Estimates, from a fitted model

Columns: ML-estimated linear thermal expansion coefficient [10⁻⁶/K]; ML-estimated atomic volume [Å³/atom]
Na0.94Ti0.6Ca0.4O2 is 15, 12.16
DyCaNO is 11, 14.41
Rb2Te2S3O16 (No. 113) is 21, 14.92
Dy0.1Er0.9 is 11, 30.6
Mn2SeO6 is 11, 12.20
PbNiO2 is 13, 14.57
Sc0.96Yb0.04BO3 is 4.2, 10.18
Cu6Ge5 is 17, 14.67
Ru0.4Mn0.6 is 11, 13.39
P4O5 is 27, 15.41
Ba0.13Eu0.87TiO3 is 9, 12.20
Na2LaZn3B5O13 is 12, 11.55
RbBrF4 is 47, 18.88
PbCuO3 (No. 161) is 9, 12.13
V0.28Nb0.72 is 7.9, 17.02
Hf1.72Cr0.28Ge is 10, 18.26